# Surrogate-model predictions for known or invented materials (not calculations)

Crystal; Symmetry; System; Theory; Remark; Transition level above valence band (+1/0) [eV]
Cd1 P2; I4122; selenium-on-phosphorus substitution; ML-r2SCAN with HSE06 band edges; further charges may be stable; 1.38
Ge1 S2; I41/acd; antimony-on-germanium substitution; ML-HSE06; further charges may be stable; 1.81
Mo1 O6 Zn3; R-3; native oxygen interstitial; ML-HSE06; further charges may be stable; 1.28
ordered Ga0.75Al0.25N; Pm; holmium-on-gallium substitution; ML-r2SCAN with HSE06 band edges; "further charges may be stable; 4f levels left out"; 0.15
Cs1 O12 Se2 Ta3; P-3m1; fluorine-on-oxygen substitution; ML-r2SCAN with HSE06 band edges; further charges may be stable; 3.92
RaZn2(AsO4)2; P21/c; Ra on Zn's site; ML-DD-RSH-CAM; further charges may be stable; 2.50
Al1 Nb1 O4; C2/m; fluorine-on-oxygen substitution; ML-HSE06; further charges may be stable; 4.07
Sr2GaSiP; P21/m; O on P's site; ML-r2SCAN+rVV10 with HSE06 band edges; further charges may be stable; 0.40
MgSnAsP; I212121; S on P's site; ML-HSE06; further charges may be stable; 1.35
Ho2 O2 S1; Cmc21; oxygen-on-sulfur antisite; ML-r2SCAN with HSE06 band edges; "further charges may be stable; 4f levels left out"; 0.24
NaLiSe; Fm-3m; Sn on Se's site; ML-r2SCAN+rVV10 with HSE06 band edges; further charges may be stable; 1.33